Learned estimates of DFT results (not first-principles results):

With ML-r2SCAN meta-GGA, we obtain for Co2Y2SiC (Immm, orthorhombic) a product of resistivity and electron mean free path along the least favourable axis of 61 ×10⁻¹⁶ Ω m².
Calculations on In2CrTi3C2 (P3m1, trigonal) with ML-r2SCAN meta-GGA yield a product of resistivity and electron mean free path along the least favourable axis of 104 ×10⁻¹⁶ Ω m².
Calculations on CaAc3ZrGePd5 (Amm2, orthorhombic) with ML-r2SCAN meta-GGA yield a product of resistivity and electron mean free path along the least favourable axis of 36.7 ×10⁻¹⁶ Ω m².
With ML-r2SCAN meta-GGA, we obtain for Rh2Y2B2CN (P4mm, tetragonal) a product of resistivity and electron mean free path along the least favourable axis of 26.5 ×10⁻¹⁶ Ω m².
With ML-r2SCAN meta-GGA, we obtain for Ca6Ni2Sn (Immm) a product of resistivity and electron mean free path along the least favourable axis of 56 ×10⁻¹⁶ Ω m².
With ML-r2SCAN meta-GGA, we obtain for CuZn2Ag4 (I4/mmm) a product of resistivity and electron mean free path along the least favourable axis of 11.3 ×10⁻¹⁶ Ω m².
Calculations on CdPTe4 (P-3m1, trigonal) with ML-r2SCAN+rVV10 yield a product of resistivity and electron mean free path along the least favourable axis of 25.6 ×10⁻¹⁶ Ω m².
Calculations on Ga4Sb2N (I4/mmm, tetragonal) with ML-r2SCAN+rVV10 yield a product of resistivity and electron mean free path along the least favourable axis of 20.9 ×10⁻¹⁶ Ω m².